# Surrogate-model predictions (not first-principles results)

| Formula | Space group | Theory | Result |
|---|---|---|---|
| Ca2Zr4AlSi3 | P-4m2 | ML-DFT (r2SCAN) | density of states at the Fermi level 0.54 per eV per atom |
| Y2Sn2BiAs4Au10 | Amm2 | ML-DFT (r2SCAN) | ρ × λ (worst axis) 44 ×10⁻¹⁶ Ω m² |
| trigonal RhCo35Ga5Nb16Mn7 | No. 164 | ML-DFT (r2SCAN) | rms Fermi velocity ⟨v_F²⟩^(1/2) 2.1 ×10⁵ m/s |
| orthorhombic CoMgSc | No. 63 | ML-DFT (r2SCAN) | ωp,max 4.3 eV |